Estimated by a model fitted to DFT

ML-r2SCAN+rVV10 gives cubic Rb2PbCl6(110) with a cubic Cu3TaSe4(110) overlayer a work per unit area to separate the interface into two free surfaces of 0.3 J m-2.